Surrogate-model predictions

crystal & space group & system & method & result \\
\hline
low quartz (SiO2) & - & Na_i interstitial beside Na on the Si site & surrogate HSE06 & binding energy of the +2 complex 0.29 eV \\
wurtzite AlN & P63mc & complex of substitutional K on the Al site and Sn at a site normally held by Al at nearest-neighbour separation & ML-HSE06 & binding energy (positive if they attract) (K_Al(0) + Sn_Al(+1) → K_Al–Sn_Al(+1)) 0.37 eV \\
4H-SiC & - & B on Si's site next to Mg on Si's site & ML-estimated HSE06 & binding energy (positive if they attract) (B_Si(-1) + Mg_Si(+1) → B_Si–Mg_Si(0)) 0.87 eV \\
baddeleyite (ZrO2) & - & Ti replacing a Zr atom beside substitutional C on the Zr sublattice & ML-estimated HSE06 & binding energy (positive if they attract) (Fermi level at mid-gap) 0.51 eV \\
HfO2 & Pca21 & N on O's site next to a vacancy of O & ML-HSE06 & energy released by the reaction N_O(-1) + v_O(-2) → N_O–v_O(-3) -0.12 eV \\
c-Si & - & germanium replacing a silicon atom beside an As_Si substitution & ML-estimated HSE06 & defect-pair binding energy for As_Si(+1) + Ge_Si(0) → As_Si–Ge_Si(+1) -0.01 eV \\
Hf0.5Zr0.5O2 in hafnia's polar orthorhombic form, with Hf and Zr in alternate (001) planes & - & Al replacing a Zr atom next to a Na_i interstitial & ML-predicted HSE06 & fixed-charge binding energy for Al_Zr(-1) + Na_i(+1) → Al_Zr–Na_i(0) 0.85 eV \\
bixbyite In2O3 & - & Ga_O-Ti_In pair & surrogate HSE06 & energy lowering upon pairing, Ga_O(-1) + Ti_In(+1) → Ga_O–Ti_In(0) 1.02 eV \\